Estimates, from a fitted model

For each compound: ML-estimated thermal conductivity [W/(m K)]; ML-estimated rigidity modulus [GPa]; ML-estimated heat of formation [eV atom⁻¹]; ML-estimated highest zone-centre phonon frequency [cm⁻¹]
Be$_3$GaAs$_3$ | 11.1 60 -0.30 540
CsY(WO$_4$)$_2$ | 2.52 38.0 -2.71 930
Li6Zn5Sb2O13 | 2.53 59 -1.97 660
O$_3$Si$_2$ | 14.1 31.7 -2.74 1100
PtCoSb | 14.3 48.4 -0.31 220
MgP2Sn | 7.8 28.4 -0.42 370
Tm$_3$Al$_5$O$_{12}$ | 8.9 112 -3.68 880
La$_3$Ga$_5$O$_{12}$ | 4.62 59 -2.85 770
CuHoSCl$_2$ | 1.10 20.7 -1.82 330
Te$_{0.54}$Se$_{0.46}$ | 1.62 14.4 -0.02 190
Cd$_{0.85}$Sr$_{0.15}$F$_2$ | 1.64 29.7 -2.70 400
ZrIrAs (F-43m) | 6.9 75 -1.05 230
B$_5$La$_3$O$_{12}$ | 4.86 56 -3.26 1300
ZrMn6Sn5.99Te0.01 | 6.7 52 -0.16 260
Ag$_3$NbS$_{3.91}$Se$_{0.09}$ | 0.89 12.0 -0.52 420
CdCl | 1.27 9.8 -0.98 230
Li$_2$Ho$_2$MoW$_4$O$_{18}$ | 2.61 44.6 -2.61 940
KSr3RuO6 | 2.13 48.9 -2.42 650
KNaF$_3$ (Pm$\bar{3}$m) | 2.92 11.2 -2.49 400
AgCo2AsSe4 | 0.82 21.3 -0.27 290
K3VSe4 | 0.87 6.7 -1.14 370
Zn$_5$Ge$_2$P$_6$ | 5.2 47.5 -0.30 390
Sr(NaSe)2 | 3.20 20.3 -1.69 180
Mg2Ge0.05Si0.95 | 5.4 47.8 -0.23 280
Pb$_{0.83}$Ge$_{0.17}$S | 0.61 17.8 -0.47 290
LiAg$_5$Te$_3$ (P4$_2$/mnm) | 0.252 12.8 -0.30 260
AgLaSe$_2$ | 0.92 24.4 -1.49 170
NiFPbBiS$_3$ | 0.76 25.1 -0.79 400
KH$_3$GeO$_4$ | 1.52 16.3 -1.57 2500
CrDyS$_2$ | 2.45 37.9 -1.61 340
CsTiVP$_2$O$_{10}$ | 2.03 35.4 -2.67 1200
GeMg$_2$Te$_3$ | 1.03 24.7 -0.70 240